Machine-learning estimates for materials that may not exist (not first-principles results).

formula  space group  system  functional  frequency below which heat is carried (50%) [cm-1]
RbMgNbIn2O7  P2_1, no. 4  temp. 300 K  ML-DFT-r2SCAN  49.3
Na2OClH  Cmme  at 300 K  ML-DFT-r2SCAN  72.8
BaRb2BiAs  P3m1, no. 156  temp. 300 K  ML-r²SCAN+rVV10  22.2
C16H13Br2NO  P21/m  at 300 K  ML-r²SCAN+rVV10  40.8
La2CoTi3O10  I-4m2, no. 119  temp. 300 K  ML-r²SCAN+U  65.7
Ga3AsSSe2  Cm, no. 8  temp. 300 K  ML-r²SCAN+rVV10  49.8
La3WO6(BO3)  P6_3, no. 173  temp. 300 K  ML-DFT-r2SCAN  43.6
Ac3La2Y6Er9Se12S18  P2_1/m, no. 11  temp. 300 K  ML-DFT-r2SCAN  38.7
NaCuCl3  P-1, no. 2  temp. 300 K  ML-r²SCAN+rVV10  35.3
CoAsS  Pbca, no. 61  temp. 300 K  ML-DFT-r2SCAN  101
BaVNiTeO7  Cc, no. 9  temp. 300 K  ML-r²SCAN+U  51.3
Pb2(GaO3)Br  P321, no. 150  temp. 300 K  ML-DFT-r2SCAN  32.1
KRh(CO3)F  R-3, no. 148  temp. 300 K  ML-DFT-r2SCAN  58.4
Sc3BSe6  P-3  at 300 K  ML-r²SCAN+rVV10  40.9
Bi4Te3S3  Cm  at 300 K  ML-r²SCAN+rVV10  23.4
ScTaZn2Ni4O12  P-1, no. 2  temp. 300 K  ML-r²SCAN+U  59.6
Cs2PbHg2Te4  C2/m  at 300 K  ML-r²SCAN+rVV10  18.9
CoBr2  Pnnm  at 300 K  ML-r²SCAN+rVV10  50.6
Ba4PdO6  R-3c, no. 167  temp. 300 K  ML-DFT-r2SCAN  46.8
SrTi4(PO4)6  R-3  at 300 K  ML-DFT-r2SCAN  122
MnScInAlO6  P31m, no. 157  temp. 300 K  ML-DFT-r2SCAN  70.2
RbSiIO6  P-3m1  at 300 K  ML-DFT-r2SCAN  107
Ca5Al2P6  Pbam, no. 55  temp. 300 K  ML-DFT-r2SCAN  74.0
Mg3Zr5Hg2S15  P2/m, no. 10  temp. 300 K  ML-r²SCAN+rVV10  41.0
LiMnFeS3  P2_1/m, no. 11  temp. 300 K  ML-r²SCAN+rVV10  47.6
Ho4VP3O16  C2/c, no. 15  temp. 300 K  ML-DFT-r2SCAN  56.7
Bi5AgSe8  F-43m  at 300 K  ML-r²SCAN+rVV10  18.2
K5Rb5Re2Te12  P-1  at 300 K  ML-DFT-r2SCAN  17.0
MgZnTeS  R3m  at 300 K  ML-r²SCAN+rVV10  46.9
Sc4Os3O12  R3m  at 300 K  ML-DFT-r2SCAN  57.2
Nd2Mn2O7  Fd-3m, no. 227  temp. 300 K  ML-r²SCAN+U  57.9
ScZn3As3  P4/nmm, no. 129  temp. 300 K  ML-DFT-r2SCAN  44.5